Learned estimates of DFT results (not calculations)

When single-layer InSe on a Sb (01-12) electrode is calculated with ML-r2SCAN+rVV10 with HSE06 band edges (remark: this method failed a lab check), the n-SBH is 0.28 eV.
When the AgNbO3/Ba0.5Pb0.5TiO3 interface on BaSn0.25Ti0.75O3(001) is calculated with an ML model of a dielectric-dependent hybrid + spin-orbit coupling (remark: this method failed a lab check), the conduction-band edge of the second layer above that of the first layer is 0.41 eV.
When a Ca2Pd3O9(0001) slab (space group P63/m) (from the bulk band edges) is calculated with ML-DFT-HSE06, the ionization potential is 6.53 eV.
We ran ML-r2SCAN with hybrid band edges on the single-layer MoSe2/amorphous Nb2Hf2O9 interface (remark: a learned potential made the glass; this method failed a lab check) and found that its electron tunneling barrier is 0.52 eV.
When the Ni3Ge–ZnO (10-10) interface is calculated with ML-r2SCAN with HSE06 band edges (remark: this method failed a lab check), the n-SBH is 0.09 eV.
We ran ML-DFT-r2SCAN on the TiC–O-terminated diamond (111) interface and found that its interface energy per unit area is -5.58 J/m2.
When CeTaO4 (space group P6222) is calculated with ML-r2SCAN+U (remark: without LO-TO splitting), the highest-frequency Γ mode without LO–TO splitting is 837 cm⁻¹.
We ran ML-r2SCAN+rVV10 on a-Y43S15In5Se37 (remark: a learned potential made the glass) and found that its E is 59 GPa.